film of LuRh₂ (110) on ScAlO₃ (001), fit 4 by ML-r2SCAN+rVV10 with HSE06 band edges (remark: this method failed a lab check) -> electron barrier 2.73 eV
film of Gd₂BiO₂ (001) on B₄C (010) by ML-r2SCAN+rVV10 with HSE06 band edges (remark: this method failed a lab check; 4f levels left out) -> electron barrier 2.22 eV
film of NbP (001) on GaGeTe (0001) by ML-r2SCAN+rVV10 with HSE06 band edges (remark: this method failed a lab check) -> electron barrier 0.51 eV
film of Zr₃O (0001) on PbSe (111) by ML-r2SCAN+rVV10 with HSE06 band edges (remark: this method failed a lab check) -> electron barrier -0.44 eV
I4/mcm Mo5Si3(110) on Pmmn CrSBr(001) by ML-r2SCAN+rVV10 with HSE06 band edges (remark: this method failed a lab check) -> electron barrier 0.29 eV
film of Hf₃AlN (001) on Ga₂AsP (001) [zincblende (100)] by ML-r2SCAN+rVV10 with HSE06 band edges (remark: this method failed a lab check) -> electron barrier 0.96 eV
film of LiPb (11-20) on tetragonal HfO₂ (100) by ML-r2SCAN+rVV10 with HSE06 band edges (remark: this method failed a lab check) -> electron barrier 1.69 eV
film of TaN (10-10) (P-6m2) on Ag₃PO₄ (100) by ML-r2SCAN+rVV10 with HSE06 band edges (remark: this method failed a lab check) -> electron barrier 0.22 eV